# Surrogate-model predictions (not first-principles results)

When Au2MoTi2Ta3 (space group P-6) is calculated with ML-DFT (r2SCAN), the first (lowest) plasmon energy is 15.6 eV.

When HfInTc4 (space group F-43m) is calculated with ML-DFT (r2SCAN), the first (lowest) plasmon energy is 15.5 eV.